VAgCaO4 in #63; ML-r2SCAN+SOC; magnitude of the valence-band spin splitting 0.00 meV
lanthanum(III) oxide in #12; ML-r2SCAN+SOC; magnitude of the valence-band spin splitting 0.00 meV
TcCuCs2O4 in #82; ML-r2SCAN+SOC; magnitude of the valence-band spin splitting 3.20 meV
MoAlTlO6 in #102; ML-r2SCAN+SOC; magnitude of the valence-band spin splitting 0.15 meV
BiSrO2Cl in #11; ML-r2SCAN+SOC; magnitude of the valence-band spin splitting 0.00 meV
BaMnSe2 in P21/c; ML-r2SCAN+SOC; magnitude of the valence-band spin splitting 0.00 meV
HfCd2Cu4Ge2S10 in C2/m; ML-r2SCAN+SOC; magnitude of the valence-band spin splitting 0.00 meV
C13H19N3S2 in #2; ML-r2SCAN+SOC; magnitude of the valence-band spin splitting 0.00 meV